Estimated by a model fitted to DFT

compound, system, theory, remark, result
ferroelectric orthorhombic HfO2, Be occupying one Hf site paired with Na substituting for Hf at nearest-neighbour distance, estimated HSE06, shallow levels aren't counted, thermodynamic -2/-3 level above the valence band 1.81 eV
Si, "Ga_Si–V_Si complex carrying total charge +1, diamond-cubic", ML-r2SCAN, -, energy barrier for diffusion (excluding formation) 1.51 eV